Neural-network predictions for known or invented materials (not first-principles results).

Calculations on Mg on Ga's site in MgGa2Se4 [Fd-3m] with ML-HSE (remark: further charges may be stable) yield an acceptor ionization energy (-/0) of 0.15 eV.
Calculations on monoclinic Lu3Al2InO9 [P2] with ML-r²SCAN yield an ε∞ (r2SCAN) of 3.88.
With ML-r2SCAN with hybrid band edges, we obtain for 1L WSe2 with an amorphous P0.6La0.4O2.1 overlayer (remark: a learned potential made the glass; this method failed a lab check) a CBO (barrier for electrons) of 2.77 eV.
Calculations on the monoclinic PbCa5O6(111) surface [C2/m] with ML-r²SCAN yield a surface formation energy of 0.89 J m⁻².
With ML-r2SCAN+rVV10, we obtain for tantalum calcium oxide glass (Ta0.73Ca0.27O2.095) (remark: a learned potential made the glass) a mass density ρm of 6.84 g/cm^3.
Calculations on rhombohedral Nb2W2O11 [R-3m] with ML-r2SCAN+U yield a compression modulus of 56 GPa.
With ML-r²SCAN, we obtain for the cubic Ti9Rh7N2(100) surface [Pm-3m] a surface formation energy of 2.14 J m⁻².
With ML-r2SCAN with HSE06 band edges, we obtain for a gallium vacancy defect in monoclinic Ga2BiAsP4S12 [C2] (under the most favorable growth conditions for the defect) (remark: further charges may be stable) a formation energy for EF in the middle of the band gap of 0.86 eV.
With an ML model of the study of adsorption in HSE06 (starting from r2SCAN's structures), we obtain for the (01-18) surface of BaCa3O4 [R-3m] a ΔE_ads(NH3) at the HSE06 level of -0.66 eV.
Calculations on amorphous Si71Hf21B5P3 oxide with ML-r2SCAN with HSE06's shift (remark: a learned potential made the glass; this method failed a lab check) yield a predicted Tauc band gap of 6.43 eV.
Calculations on a nitrogen atom occupying a selenium lattice site in monoclinic RbBSe3 [P21/c] with ML-r2SCAN+rVV10 with HSE06 band edges (remark: further charges may be stable) yield an acceptor ionization energy (-/0) of 0.89 eV.
With ML-r2SCAN+rVV10, we obtain for Nb(110) on N-ended TaN(10−12) (tungsten carbide structure) (remark: this method failed a lab check) a work of separation W_sep of 4.01 J m⁻².